Machine-learning estimates, not calculations

A Li_Al substitution next to an Al vacancy in w-AlN was studied in ML-HSE06, where its binding energy associated with Li_Al(-2) + v_Al(0) → Li_Al–v_Al(-2) equals 0.23 eV.
Migration of interstitial nitrogen in GeO2 [P42/mnm] (rutile, charge +3) was studied in ML-predicted HSE06, where its migration barrier equals 1.64 eV.
The Hf interstitial [+2] in Ge (diamond-cubic) was studied in ML-predicted r2SCAN, where its energy barrier for diffusion (excluding formation) equals 1.44 eV.
Within surrogate HSE06, Fe on Ga's site next to I on O's site in β-Ga2O3 [C2/m] is found to have an energy gain upon Fe_Ga(0) + I_O(+1) → Fe_Ga–I_O(+1) of 0.14 eV.